Properties predicted by machine learning for materials that may not exist (not calculations):

When glassy Al–Si–Y–O–N (24.3 at.% Al, 15.8 at.% Si, 2.6 at.% Y, 28.7 at.% O and 28.7 at.% N) is calculated with ML-DFT (r2SCAN) (remark: a learned potential made the glass), the DC dielectric constant is 9.5.